HgCdPCl (Pmma, No. 51) by ML-HSE06, on the structure from r2SCAN+rVV10 -> high-frequency dielectric constant (HSE06) 5.28
BaSrCa2S4 (Imma, No. 74) by ML-DFT (r2SCAN) -> ε_elec from r2SCAN 4.50
CaTa2O6 (P-31m, No. 162) by ML-hybrid DFT (HSE06) -> electronic contribution to the dielectric constant 3.71
RbH2SBr (Pmma, No. 51) by ML-r2SCAN and r2SCAN+rVV10 -> electronic contribution to the dielectric constant 2.64
Ag6Zn3As4S12 (R3, No. 146) by ML-hybrid DFT (HSE06) -> electronic contribution to the dielectric constant 6.45
NaNi3Gd(PO4)3F (P-3, No. 147) by ML-r2SCAN and HSE06 -> electronic contribution to the dielectric constant 2.96
Cs3Rb3TeS2 (P31m, No. 157) by ML-DFT (r2SCAN) -> electronic contribution to the dielectric constant 3.41
Sr8H10Tl4O13 (C2, No. 5) by ML-hybrid DFT (HSE06) -> electronic contribution to the dielectric constant 3.73
MgBeO2 (Cc) by ML-hybrid DFT (HSE06) -> electronic contribution to the dielectric constant 2.78
hexagonal Gd(OH)3 by ML-r2SCAN and HSE06 -> electronic contribution to the dielectric constant 3.05
Hf2B2O7 (Pnma) by ML-HSE06, on the structure from r2SCAN+U -> electronic contribution to the dielectric constant 3.69
K2YTi4BiO12 (I-43m, No. 217) by ML-r2SCANh -> electronic contribution to the dielectric constant 4.61
RbP3O8 (Pbam, No. 55) by ML-r2SCAN+U and HSE06 -> electronic contribution to the dielectric constant 2.39
Ba8HfZr7O24 (Pm-3m, No. 221) by ML-DFT (r2SCAN) -> electronic contribution to the dielectric constant 4.47
Al2(HPO3)3 (P63/m, No. 176) by ML-DFT (r2SCAN) -> electronic contribution to the dielectric constant 2.46
Sr8ZrTi3Cu2Ag6Se20 (C2/m) by ML-hybrid DFT (HSE06) -> electronic contribution to the dielectric constant 8.2